About these data: all values are estimated by a machine-learned model of the named method and are neither calculated nor measured. Some random noise has been added.

The interfacial work of separation (both surfaces relaxed, impurity retained by the one that binds it more strongly) for a film of CuAu(101) on tetragonal zirconia-type HfO2(101) with 5.6e14 B atoms per square centimetre at the interface (remark: this method failed a lab check: a work of adhesion's change between two substrates), according to ML-r2SCAN+rVV10, is about 1.4 J/m2.
For In on a host lattice site located at the Si(110)/ScSn2 boundary (remark: an idealized interface), the bulk-to-interface transfer energy (dopant energy at the best interface site minus that in the semiconductor) expected from ML-r²SCAN is -2.1 eV.
Note on a defect pair of a Zr atom occupying a Hf lattice site and the H interstitial in zircon-type HfSiO₄: binding energy (positive if they attract) (between neutral defects) with ML-HSE06 is about 1.5 eV.
If you need the binding energy (positive if they attract) (between neutral defects) for the Zn_i–Co_i complex in tetragonal TiSrO3, ML-HSE06 gives 0.3 eV.
Within ML-HSE06, the binding energy (positive if they attract) (between neutral defects) for a defect pair of a substitutional molybdenum atom and a substitutional chromium atom (MoSi–CrSi) in Si (silicon) comes to about 1.7 eV.
Next is a single P atom replacing S as a nearest neighbour of an adsorbed Cu atom in 1L-WS2, where ML-HSE06 puts the pair binding energy (neutral charge states, negative if unbound) at about 2.48 eV.
At the ML-r²SCAN level, the relaxed work of separation (cost per unit area of detaching the film, with the impurity on the more favourable face) for the Rh(111)/IrO2(110) junction incorporating 6.7e14 atoms/cm² of H (remark: not checked against measurements) is 0.97 J/m2.
We consider VC(001) covered first with N at 10.5 atoms per nm² and then with Au(111) (remark: not checked against measurements), for which the ML-r²SCAN relaxed separation work is 0.4 J/m2.
With exchange and correlation described by ML-r²SCAN, the film-substrate work of separation (including relaxation, with the impurity remaining on the surface where it is more stable) for a layer of NiAl(110) on a substrate of V2C(111) with a sheet density of 3.0e14 H atoms per cm² sandwiched between them (remark: not checked against measurements) is about 2.2 J/m2.
ML-r²SCAN | the TiAl(101)/polar orthorhombic hafnia-type HfO2(210) junction incorporating 7.0 Mg atoms per square nanometre (remark: not checked against measurements) | work of separation | 1.42 J/m2
In ML-r²SCAN, the dopant segregation energy associated with the C_Si substitutional defect where Rh2Sb (relaxed from COD 7222905) meets Si(100) (remark: an idealized interface) is -0.62 eV.
Based on ML-HSE06, the total binding energy (energy released on assembling the neutral cluster from isolated neutral defects) for a vacancy whose nearest neighbours include two Te and one In in diamond cubic Si (Fd-3m) is estimated at 7.6 eV.
For Ag substituting for Ga neighboring Nb in an interstitial position (Ag_Ga–Nb_i) in gallium(III) nitride, we find the ML-HSE06 binding energy (positive if they attract) (between neutral defects) to be 5.5 eV.
For the La(111)/Hf-terminated HfB2(0001) junction incorporating a sheet density of 9.2e14 N atoms per cm² (remark: not checked against measurements), the relaxed separation work (lower of the values for leaving the impurity on the film or on the substrate) expected from ML-r²SCAN is 3.3 J/m2.
